Estimated by a model fitted to DFT

P4/mmm TiAl(110) on Pm-3m Ti3InN(110) by estimated r2SCAN+rVV10 => work of separation 3.23 J/m²
Fm-3m Pd(100) on I4mm Pb2ZrTiO6(110) [perovskite (100)] by estimated r2SCAN+rVV10 (remark: this method failed a lab check: work of separation) => work of separation 1.44 J/m²
F-43m SiGe(110) on I-42d ZnSiAs2(110) by estimated r2SCAN+rVV10 => work of separation 2.35 J/m²
film of TaNi2 (001) on Na2S (111) by estimated r2SCAN+rVV10 (remark: this method failed a lab check: work of separation) => work of separation 0.81 J/m²